Task: estimate the ML-r2SCAN with HSE06 band edges result for a sulfur vacancy defect (VS) in Lu4MnS7 (#12) (in the growth regime where the defect forms most readily) (remark: further charges may be stable).
Answer: defect formation energy at mid-gap 1.36 eV

Task: estimate the ML-r2SCAN+rVV10 with HSE06 band edges result for Cl on S's site in Hf2TeS6 (C2/m) (in the growth that favours it most) (remark: further charges may be stable).
Answer: defect formation energy at mid-gap 0.35 eV

Task: estimate the ML-r2SCAN with HSE06 band edges result for Li on Ga's site in GaAsO4 (P3121) (in the growth that favours it most) (remark: further charges may be stable).
Answer: defect formation energy at mid-gap 3.46 eV

Q: What does ML-r2SCAN with HSE06 band edges give for Ti on Se's site in RhPSe (P213) (in the growth that favours it most) (remark: further charges may be stable)?
A: The defect formation energy at mid-gap is 3.08 eV.

Task: estimate the ML-r2SCAN with HSE06 band edges result for sulfur-site phosphorus (PS) in Ag2BaSnS4 (#82) (in the growth regime where the defect forms most readily) (remark: further charges may be stable).
Answer: defect formation energy at mid-gap 1.91 eV

Task: estimate the ML-r2SCAN+rVV10 with HSE06 band edges result for Te on S's site in Cd2ZnTe2S (Cmc21) (in the growth that favours it most) (remark: further charges may be stable).
Answer: defect formation energy at mid-gap -0.04 eV

Q: What does an ML model of the study of a defect (r2SCAN, against HSE06's band edges, with one trapped carrier's self-interaction removed) give for magnesium-site lithium (LiMg) in Mg3BN3 (#123) (remark: further charges may be stable)?
A: The ΔEf of the defect at midgap under optimal growth conditions for its formation is 0.40 eV.

Task: estimate the ML-r2SCAN with HSE06 band edges result for oxygen-site nitrogen (NO) in ordered Sn0.25Ge0.75O2 (#71) (in the growth regime where the defect forms most readily) (remark: further charges may be stable).
Answer: defect formation energy at mid-gap 2.54 eV

Q: What does ML-r2SCAN with HSE06 band edges give for a native fluorine interstitial (F_i) in ScSbF8 (#12) (in the growth regime where the defect forms most readily) (remark: further charges may be stable)?
A: The defect formation energy at mid-gap is 1.53 eV.

Q: What does ML-r2SCAN with HSE06 band edges give for magnesium-site aluminum (AlMg) in MgB2C2 (#64) (in the growth regime where the defect forms most readily) (remark: further charges may be stable)?
A: The defect formation energy at mid-gap is 0.40 eV.

Task: estimate the ML model of the study of a defect (r2SCAN, against HSE06's band edges) result for titanium-site vanadium in Sc2Ti2O7 (#12) (remark: further charges may be stable).
Answer: ΔEf of the defect at midgap under optimal growth conditions for its formation -0.34 eV

Task: estimate the ML-r2SCAN+rVV10 with HSE06 band edges result for interstitial H in CdAl4As4Se (Imm2) (in the growth that favours it most) (remark: further charges may be stable).
Answer: defect formation energy at mid-gap 1.80 eV